These calculated values have been blurred a little, so none is exact.

Checked the approximate r²SCAN migration energy (E_m) parallel to [0 0 1] for Mg_i migration in tetragonal GeO2 (P42/mnm, rutile, 2+ charge state) and got 0.25 eV.
Entry for CaCu5-type YCo5 (10-10) deposited on tetragonal Ag2BaGeS4 (110) (remark: this method failed a lab check: a barrier's change between two metals on one substrate): approximate r2SCAN+rVV10 with HSE06 band edges p-SBH = about 1.19 eV.
Approximate HSE06 | Au_i migration in cubic AlAs (F-43m, zinc-blende, 1- charge state) | 3D migration barrier | about 0.9 eV
The table lists the approximate HSE06 metastable (+6/+5) level relative to the valence band maximum for the N_O-Ga_Hf associate in monoclinic ordered Hf0.5Zr0.5O2 (Pc, ordered arrangement of the alloy atoms) (remark: Ga_Hf–N_O(+6) may not be converged) as 1.4 eV.
In the approximate r²SCAN description of Au migration by the vacancy mechanism in W (Im-3m, bcc, on W's site, paired with a vacancy of W), the energy required to form a vacancy is about 4.2 eV.
Method: approximate r²SCAN; property: impurity transfer energy from bulk InP to bulk In0.5Ga0.5As; structure: Ge substituting for Ga or In at the In0.5Ga0.5As/InP(001) interface (1.43 × 10¹⁴ atoms per square centimeter); value: about -0.16 eV.
Density functional theory with approximate r²SCAN puts the segregation energy E_seg from the Si0.75Ge0.25 interior for thallium occupying Ge or Si lattice sites at the interface of Si0.75Ge0.25 on (001)-oriented silicon (1.69 × 10¹⁴ atoms per square centimeter) (remark: the alloy is an ordered stand-in) at 0.03 eV.
If you need the (+2/+1) level relative to the valence band maximum for the Si_In-Ga_In associate in cubic In2O3, approximate PBE0 gives 1.7 eV.
In the case of As substituting for Ge or Si at the Si/Si0.75Ge0.25(001) interface (1.66 × 10¹⁴ atoms per square centimeter) (remark: the alloy is an ordered stand-in), the segregation energy E_seg from the Si0.75Ge0.25 interior from approximate r²SCAN is about 0.03 eV.
